Estimated by a model fitted to DFT

formula  symmetry  system  functional  result
AlN  -  Al-site Mn next to Al-site Zn (Mn_Al–Zn_Al)  ML-estimated DFT-HSE06  pair binding energy (energy cost of separating the pair) for (Mn_Al-Zn_Al)[+] formed from Mn_Al[+] + Zn_Al[0] 0.92 eV
2H-MoS2  P63/mmc  Sc on Mo's site next to Te on S's site  ML-predicted DFT-HSE06  pair binding energy (energy cost of separating the pair) for (Sc_Mo-Te_S)[0] formed from Sc_Mo[-] + Te_S[0] + h⁺ 0.41 eV